Ta3Cr/a-HfO2 interface / ML-DFT-r2SCAN (remark: a learned potential made the glass) / unrelaxed work of adhesion 3.30 J m⁻²
single-layer α-In2Se3 (tetrahedral In down) on a ZrSiS electrode / ML-r2SCAN+rVV10 / rigid work of separation 0.29 J m⁻²
MgAgYF6 [#102], Zr substituting for Y / ML-DFT-HSE06 (remark: further charges may be stable) / charge-state transition level (0/-) referenced to the VBM 4.68 eV
Al5Ga2Ir6Li4 [#139] / ML-r2SCAN+rVV10 / shear modulus 65 GPa
(100)-oriented Nb3K2SbO11 surface [#15], from the bulk band edges / ML-DFT-HSE06 / ionization potential 6.18 eV
film of Cmcm Ta3N5 (001) on R-3m RbYS2 (0001) / ML-r2SCAN+rVV10 with HSE06 band edges / valence band lineup (Ta3N5 measured from RbYS2) -1.68 eV
amorphous SiO2/HfO2 with a dipole layer of Ac oxide / ML-DFT-r2SCAN (remark: a learned potential made the glass; this method failed a lab check; the HfO2 is largely crystalline) / Vth shift -0.599 V
BaPt2Sn2 [C2/m] / ML-DFT-r2SCAN / electrical resistivity at 300 K 27.2 μΩ·cm
(001)-oriented FeCrB surface [#62] / ML-DFT-r2SCAN / surface energy γ 3.09 J m⁻²
ZrNi2Si2 contact to 4H-SiC (000-1) / ML-r2SCAN with HSE06 band edges (remark: this method failed a lab check) / n-type SBH 2.04 eV
Na4RhNbO6 [C2] / ML-DFT-r2SCAN / effective mass of a hole (m*h) 8.9 m_0
NaAg5Zn3Se3O3 [P31m] / ML-DFT-r2SCAN (remark: without LO-TO splitting) / highest-frequency Γ mode without LO–TO splitting 537 cm-1
Cd2GeTe4 [#82], neutral Te-site vacancy, Te-rich limit / ML-DFT-r2SCAN / defect formation energy 1.64 eV
Au (gold), dilute Ru impurity / ML-DFT-r2SCAN / solution enthalpy referenced to the pure solute element 1.41 eV
Pt (001) deposited on wolframite-structured InTaO4 (010) / ML-r2SCAN+rVV10 (remark: this method failed a lab check) / reversible work per unit area to separate the interface into two free surfaces 1.42 J m⁻²
Ca3Sr3As4O16 [#14] / ML-r2SCAN and HSE06 / high-frequency dielectric constant 2.87
GaLiK2As2 [#64], absolute temperature 300 K / ML-DFT-r2SCAN / lattice thermal conductivity κ_pure of isotopically pure material 2.49 W/m-K
PbZrO3/Ba0.5Pb0.5ZrO3 on GdScO3(001) / an ML model of a dielectric-dependent hybrid with spin–orbit coupling (remark: this method failed a lab check) / conduction band lineup (Ba0.5Pb0.5ZrO3 measured from PbZrO3) 0.43 eV
a-La20.3Si18O51.8N9.9 / ML-r2SCAN with HSE06's shift (remark: a learned potential made the glass; this method failed a lab check) / predicted E_Tauc 4.71 eV
SrIrHg2F8 [P-1] / ML-DFT-r2SCAN / effective mass of a hole (m*h) 6.1 m_0
ThCoBi [F-43m], interstitial H / an ML model of the study of a defect (r2SCAN+rVV10, against HSE06's band edges) (remark: further charges may be stable) / defect formation energy at mid-gap under the most favorable growth conditions 0.86 eV
amorphous Si64Al29Ta7 oxynitride with 37% N / an ML model of a learned potential / density (d) 3.20 g/cm3
RhGa2Ac3O9 [#164], Ga–Rh exchange defect, charge: 0 / ML-DFT-r2SCAN / formation energy of a close antisite pair 0.04 eV
NaTmS2O8 [#11], neutral Na-site vacancy, Na-rich limit / ML-DFT-r2SCAN / defect formation energy 6.11 eV
Sn2Ag2Sr [#5] / ML-DFT-r2SCAN / plasma frequency 4.63 eV
SrLiAsO4 [#169], neutral O-site vacancy, O-rich limit / ML-DFT-r2SCAN / defect formation energy 2.98 eV
SrAl2Cl6 [R3] / ML-DFT-r2SCAN / shear modulus 3.60 GPa
Zn7Ba6F26 [#12], interstitial F (F_i) diffusion, ion charge: -1, path: the easiest / ML-r2SCAN on a learned potential's paths / migration energy ΔEm 0.32 eV
Ga4Nb [#229] / ML-DFT-r2SCAN / bulk modulus B0 100 GPa
Mg2ZrO4 [C2/m] / ML-DFT-HSE06 / high-frequency dielectric constant 3.15
(100)-oriented Au6Sn4SrBa8 surface [#63] / ML-DFT-r2SCAN / work function 2.51 eV
Tl3Mg5 [#65], Tl–Mg exchange defect, charge: 0 / ML-DFT-r2SCAN / formation energy of a close antisite pair 0.27 eV